1. Sr5Ga5Si (P-6m2), (20-21) surface: ML-DFT-r2SCAN surface energy σ 0.68 J/m²
2. SnMoO5 (P63/m): ML-DFT-r2SCAN effective mass of holes 6.4 mₑ
3. RbYCdSe3 (Cmcm): ML-r2SCAN+rVV10 r2SCAN-BTE orientationally averaged lattice thermal conductivity at room temperature in the isotopically pure limit 1.31 W/(m·K)
4. Pm-3m HoHg(110) on Fm-3m Cu(110): ML-r2SCAN+rVV10 (remark: this method failed a lab check) work of separation 2.89 J/m²
5. K (110) on top of CoSi (110): ML-r2SCAN+rVV10 (remark: this method failed a lab check) work of separation 1.25 J/m²
6. MoSn gate on a-ZrO2: ML-DFT-r2SCAN (remark: a learned potential made the glass; this method failed a lab check) effective metal work function 4.30 eV
7. Mg7Pt2Au2 (I4/mmm), (Mg_Au + Au_Mg) defect complex, charge: 0: ML-DFT-r2SCAN close anti-site pair energy 1.09 eV
8. YScSi2Ni6 (P4/nmm): ML-DFT-PBEsol compression modulus 159 GPa